| formula | symmetry | system | theory | remark | result |
|---|---|---|---|---|---|
| As2 Cs6 Te1 Zn1 | R3m, rhombohedral | - | ML-r2SCAN+rVV10 | - | formation enthalpy -0.72 eV/atom |
| F6 Nb1 Zn1 | Pmn2₁, orthorhombic | - | ML-r²SCAN | - | valence-band hole effective mass 18.7 m_e |
| As1 In3 S6 Te1 Zn1 | Cmce, orthorhombic | - | ML-r2SCAN+rVV10, quasi-harmonic to first order | - | average linear CTE at 300 K (r2SCAN) 10.8 ppm/°C |
| CsK5Mg6F18 | Cmcm | - | ML-r2SCAN+rVV10 | - | shear modulus 39.5 GPa |
| ordered Sr₃Ti₀.₈₇₅Zr₀.₁₂₅O₅ | I4̄m2, tetragonal | - | ML-r2SCANh | - | predicted band-gap energy 4.24 eV |
| interface of GaAsP (P fraction 0.1875) with gallium arsenide, pseudomorphic on Si₀.₂₅Ge₀.₇₅(001) | - | - | ML-HSE06 + SOC | this method failed a lab check | hole barrier from GaAs₀.₈₁₂₅P₀.₁₈₇₅ into GaAs -0.08 eV |
| LiBiOS | Pca21 | (010) surface, from the bulk band edges | ML-HSE | - | valence band maximum below the vacuum level 5.52 eV |
| aluminum(100) on a lead telluride (111) substrate | - | - | ML-r2SCAN+rVV10 with HSE06 band edges | this method failed a lab check | n-type Schottky barrier height -0.06 eV |